{"compound": "Fm-3m NbN(100) on Im-3m W(110)", "method": "ML-r2SCAN+rVV10", "shortest distance across [Å]": 2.15}
{"compound": "BiSnO4", "space_group": "#65", "method": "ML-r2SCAN", "mean interband ε2 from 800 to 2500 nm": 0.8}
{"compound": "KTlGa2Cl8", "space_group": "#148", "method": "ML-r2SCAN with spin–orbit coupling", "valence spin splitting [meV]": 0.00}
{"compound": "CuScSn2Se5", "space_group": "#36", "method": "ML-r2SCAN+rVV10", "interband ε2 (2 eV)": 7.3}
{"compound": "SnCaSe2", "space_group": "#194", "method": "ML-r2SCAN+rVV10 shifted to the HSE06 gap", "refractive index at long wavelengths": 3.08}
{"compound": "Ca2MnFeIn2O8", "space_group": "P21/m", "method": "ML-r2SCAN+U", "density [g/cm³]": 5.28}
{"compound": "Mg3Co2Ga7", "space_group": "#154", "method": "ML-r2SCAN", "interband ε2 (1.25 eV)": 33.4}
{"compound": "Ba3Cr3Te4Mo3S8", "space_group": "#35", "method": "ML-r2SCAN", "resistivity times mean free path along best axis [×10⁻¹⁶ Ω m²]": 50.7}
{"compound": "HfNbAuC", "space_group": "#164", "method": "ML-r2SCAN", "bulk over shear modulus": 2.52}
{"compound": "RbAcTe2O8", "space_group": "C2/c", "method": "ML-r2SCAN shifted to the HSE06 gap", "efficiency of an ideal solar cell 0.5 μm thick by direct absorption [%]": 0.1}
{"compound": "Ca2LuSnTeBrF6", "space_group": "P-31m", "method": "ML-r2SCAN+rVV10 shifted to the HSE06 gap", "refractive index at 589 nm (across c)": 2.23}
{"compound": "Cs2CCl4", "space_group": "#62", "method": "ML-r2SCAN+U+rVV10", "zero point energy [meV/atom]": 35.1}
{"compound": "Ca3Al2Si3", "space_group": "#63", "method": "ML-r2SCAN", "cohesive energy [eV/atom]": 3.87}
{"compound": "HfSiO4", "space_group": "I41/a", "system": "C on O's site, in the growth that favours it most", "method": "ML-r2SCAN with HSE06 band edges", "remark": "further charges may be stable", "formation energy with Fermi level at valence band top (charge +2) [eV]": -0.80}
{"compound": "Ga12Cu2PdAu3", "space_group": "#132", "method": "ML-r2SCAN", "volume [Å³/atom]": 17.7}
{"compound": "amorphous Ge29S47Se24", "method": "ML-r2SCAN+rVV10", "remark": "a learned potential made the glass", "mean coordination": 2.6}